ML estimates for materials that may not exist (not calculations).

With ML-r2SCAN+rVV10, we obtain for a Cu(001)/SnO(001) stack (remark: this method failed a lab check) an ideal work of separation of 1.3 J/m2.
Calculations on Rh3Te2 on Ge(110) with ML-r2SCAN with HSE06 band edges (remark: this method failed a lab check) yield a φ_Bn of 0.7 eV.
With ML-HSE, we obtain for Rb3NpSe4 (P2/c) a predicted energy band gap of 1.0 eV.
With ML-r²SCAN, we obtain for a (0 0 1)-oriented TiTa2Hg surface (P4/nmm, tetragonal) a surface energy of 0.7 J/m2.
With ML-r²SCAN, we obtain for Y5USb3Pt3O24 (P21, monoclinic) an optical dielectric constant of 5.1.
With ML-r2SCAN, quasi-harmonic to first order, we obtain for NiTh4Pd4 (P-1) a r²SCAN orientation-averaged coefficient of linear thermal expansion at 300 K of 10 10⁻⁶/K.
Calculations on SiHfOx glass (Si:Hf = 89:11) with ML-r²SCAN (remark: a learned potential made the glass) yield a DC dielectric constant of 4.5.
Calculations on the (111) surface of Cs2SO4·8H2O (P-1) (from the bulk band edges) with ML-r2SCAN+rVV10 yield an ionization energy of 6.4 eV.